ML estimates for real and hypothetical materials (not simulated directly)

compound  space group  case  theory  remark  result
Ca7BeMn16F48  P31m  -  ML-HSE  -  estimated E_gap 4.8 eV
KNaTl2Cl4  P2/m, monoclinic  -  ML-r2SCAN+rVV10  -  average electron effective mass 0.5 m0
Ca3Ti16AlN20  Cmmm, orthorhombic  neutral N vacancy defect, at the N-rich extreme  ML-r²SCAN  -  formation enthalpy 2.6 eV
HfZrN2  P6_3/mmc, hexagonal  neutral N vacancy defect, at the N-rich extreme  ML-r²SCAN  -  formation enthalpy 4.1 eV
GaGe3N5  P63/m  Ga and N on each other's sites, charge: 0  ML-r²SCAN  -  site-exchange energy for two neighboring atoms 7.5 eV
WC (10-11) deposited on TcP3 (100)  -  -  ML-r2SCAN+rVV10  this method failed a lab check  W_sep 3.4 J/m2
C6H5N3O4  P-1, triclinic  -  ML-r2SCAN+rVV10  -  estimated E_gap 2.3 eV
Nd3YO6  R-3, rhombohedral  migration of the O vacancy, ion charge: -2, path: the easiest  ML-HSE06 on a learned potential's paths  -  activation barrier for hopping 0.9 eV
SbSeBr  Pnma  (101) surface  ML-r2SCAN+rVV10  -  ionization potential (IP) 6.1 eV
MnZr(AlO3)2  R-3  -  ML-r2SCAN+U  -  average electron effective mass 4 m0
amorphous In43Te23Se34  -  -  ML-r2SCAN with HSE06's shift  a learned potential made the glass; this method failed a lab check  estimated optical band gap (Tauc) 1.0 eV
Sc3Co7Ga2  R-3m, rhombohedral  -  ML-r²SCAN  -  bare plasma frequency ωpl 2.4 eV
Lu/ZnO (0001) Schottky junction  -  -  ML-r²SCAN  -  specific interface energy γi -7.1 J/m2
Ga3O4Br  Pba2, orthorhombic  -  ML-r²SCAN  -  ε(0) 11
C14H14Cl2N2OZn  P-1  -  ML-r2SCAN+rVV10  -  hole effective mass 8 m0
CrSnAsO6  P312, trigonal  substitutional P impurity at the Cr site  ML-r2SCAN with HSE06 band edges  further charges may be stable  (+/0) level relative to the valence band maximum 3.2 eV